Within ML-r2SCAN+rVV10 with HSE06 band edges, ML PdS2 on a Zn (10-10) electrode (remark: this method failed a lab check) is found to have an electron barrier of 0.53 eV. SrPtGeSi [Cmcm, No. 63] was studied in ML-DFT (r2SCAN), where its resistivity at 300 K equals 26.2 μΩ cm. A (11-2)-oriented surface of Fe2OsIr [P2/m, No. 10] was studied in ML-DFT (r2SCAN), where its work function equals 5.09 eV. The (221) surface of TaNb6Sb [Pm-3] was studied in ML-DFT (r2SCAN), where its surface energy equals 2.37 J/m2.